Rough figures, taken from calculations and perturbed at random

Crystal & Symmetry & Case & Method & Energy barrier for migration within the (1 0 0) plane [eV] \\
\hline
zirconium dioxide & P2$_{1}$/c & Ru$_\text{i}$ diffusion, monoclinic, singly positive, unpaired electrons: 1 & approximate r2SCAN & 2.88 \\